Surrogate-model predictions

At the surrogate r2SCAN level, titanium interstitial migration in 3C-silicon carbide (F4̄3m) (doubly positive) shows a migration barrier of 2.58 eV. According to ML-predicted HSE06, lithium interstitial migration in zinc blende ZnS (F4̄3m) (singly positive) has a migration barrier of 0.59 eV. At the surrogate r2SCAN level, F migration by the interstitial mechanism in GaN (P63mc) (wurtzite, charge +1) shows a migration barrier of 1.71 eV. At the ML-predicted r2SCAN level, Cr migration by the interstitial mechanism in SnO2 (P42/mnm) (rutile, charge +1) shows a migration barrier of 0.38 eV. At the surrogate r2SCAN level, N migration by the vacancy mechanism in In2O3 (Ia-3) (bixbyite, on O's site, paired with a vacancy of O, charge -1) shows a migration barrier of 2.6 eV. According to ML-estimated r2SCAN, chromium interstitial migration in rhombohedral yttrium oxyfluoride (R3̄m) (net charge 0) has a migration barrier of 2.03 eV. According to surrogate r2SCAN, niobium interstitial migration in cuprite cuprous oxide (Pn3̄m) (net charge 0) has a migration barrier of 0.55 eV. According to estimated r2SCAN, F migration by the vacancy mechanism in ZnTe (F-43m) (zinc-blende, on Te's site, paired with a vacancy of Te, charge +1) has a migration barrier of 1.96 eV. According to estimated r2SCAN, Sn migration by the interstitial mechanism in Y3Al5O12 (Ia-3d) (garnet, charge 0) has a migration barrier of 0.71 eV. According to surrogate r2SCAN, diffusion of the N_O-V_O complex in polar orthorhombic hafnium oxide (Pca2₁) (singly negative) has a migration barrier of 2.86 eV. At the ML-estimated HSE06 level, bromine interstitial migration in α-quartz silica (P3₂21) (singly negative) shows a migration barrier of 0.27 eV. At the ML-estimated HSE06 level, tantalum interstitial migration in bulk 2H-tungsten diselenide (P6₃/mmc) (doubly positive) shows a migration barrier of 1.82 eV. At the ML-predicted HSE06 level, sulfur interstitial migration in tetragonal zirconia (P4₂/nmc) (net charge 0) shows a migration barrier of 0.96 eV. According to estimated HSE06, bismuth interstitial migration in zircon-type hafnium silicate (I4₁/amd) (net charge +5) has a migration barrier of 2.02 eV. According to ML-HSE06, iron interstitial migration in zinc blende gallium arsenide (F4̄3m) (doubly positive) has a migration barrier of 0.62 eV. According to estimated r2SCAN, N migration by the vacancy mechanism in Au (Fm-3m) (fcc, on Au's site, paired with a vacancy of Au) has a migration barrier of 0.45 eV. At the ML-predicted HSE06 level, zinc interstitial migration in β-silicon nitride (P6₃/m) (net charge 0) shows a migration barrier of 0.13 eV. At the ML-predicted r2SCAN level, chlorine interstitial migration in bulk 2H-tungsten disulfide (P6₃/mmc) (singly positive) shows a migration barrier of 0.9 eV. According to surrogate r2SCAN, helium interstitial migration in rock salt titanium carbide (Fm3̄m) has a migration barrier of 0.97 eV. According to surrogate HSE06, Mo migration by the interstitial mechanism in CdTe (F-43m) (zinc-blende, charge +1) has a migration barrier of 0.87 eV. According to ML-predicted HSE06, boron interstitial migration in bixbyite yttrium oxide (Ia3̄) (triply positive) has a migration barrier of 2.11 eV. According to estimated HSE06, ruthenium interstitial migration in zinc blende ZnSe (F4̄3m) (net charge 0) has a migration barrier of 0.92 eV. At the estimated r2SCAN level, titanium interstitial migration in rock salt magnesium oxide (Fm3̄m) (triply positive) shows a migration barrier of 1.62 eV. At the ML-estimated r2SCAN level, diffusion of the C_Si-V_Si complex in orthorhombic nickel monosilicide (Pnma) shows a migration barrier of 1.26 eV. At the estimated HSE06 level, Be migration by the interstitial mechanism in CaF2 (Fm-3m) (fluorite-type, charge +2) shows a migration barrier of 0.96 eV. According to ML-r2SCAN, palladium interstitial migration in diamond-cubic carbon (Fd3̄m) (doubly positive) has a migration barrier of 3.54 eV. At the surrogate r2SCAN level, diffusion of the Si_As-V_As complex in ordered zinc blende In₀.₅Ga₀.₅As (P4̄m2) (net charge 0) shows a migration barrier of 2.31 eV. According to ML-r2SCAN, oxygen interstitial migration in ordered zinc blende Si₀.₅Ge₀.₅ (F4̄3m) (doubly negative) has a migration barrier of 1.74 eV. At the ML-r2SCAN level, diffusion of the Nb_Al-V_Al complex in θ-alumina (C2/m) (singly negative) shows a migration barrier of 2.83 eV. According to estimated r2SCAN, chromium interstitial migration in rutile germanium dioxide (P4₂/mnm) (net charge 0) has a migration barrier of 1.11 eV. At the ML-r2SCAN level, diffusion of the Fe_Ti-V_Ti complex in rutile titanium dioxide (P4₂/mnm) (triply negative) shows a migration barrier of 1.91 eV. At the ML-estimated r2SCAN level, Nb migration by the vacancy mechanism in Si (Fd-3m) (diamond-cubic, on Si's site, paired with a vacancy of Si, charge -2) shows a migration barrier of 1.79 eV.